At the ML-r2SCAN meta-GGA level, triclinic SrPt2O4 (P-1) shows a bulk modulus B0 of 121 GPa.
At the ML-r2SCAN meta-GGA level, the trigonal Rh2Cu(10-10) surface (P-3m1) shows a work function of 4.81 eV.
According to an ML model of a dielectric-dependent hybrid+SOC, the KTa0.75Nb0.25O3/NaTa0.75Nb0.25O3 interface on a (001) K0.5Na0.5NbO3 substrate (remark: this method failed a lab check) has a barrier height for electrons going from KTa0.75Nb0.25O3 to NaTa0.75Nb0.25O3 of 0.34 eV.
At the ML-r2SCAN meta-GGA level, Ni4CuGa3 (Im-3m) shows an E_f of -0.31 eV atom⁻¹.